Estimates from a network trained on simulations for real and hypothetical materials (not simulated directly):

Compound & Symmetry & Case & Functional & Remark & Result \\
\hline
La(OH)Se & C2 & - & ML-r²SCAN & - & effective mass of holes 1.0 m0 \\
C21H17Ni & P-1 & - & ML-r2SCAN+rVV10 & - & average electron effective mass 5 m0 \\
AuPd8Sb2 & P-31m & - & ML-r²SCAN & - & estimated E_gap 0.0 eV \\
cation-ordered orthorhombic TiZnN2 & - & N_Ti defect & ML-r2SCAN with HSE06 band edges & further charges may be stable & (0/+) defect level above the top of the valence band 1.8 eV \\